These calculated values have been blurred a little, so none is exact

crystal & symmetry & system & functional & remark & activation energy for migration (within the (0 0 1) plane) [eV] \\
\hline
La2O3 & P-3m1 & interstitial Fe diffusion, hexagonal, charge +3, unpaired electrons: 5 & approximate r2SCAN & The lowest form's or the saddle's largest moves, in the smaller cell and then in HSE06, add up to over 0.8 Å, so HSE06's value is less sure & 1.54 \\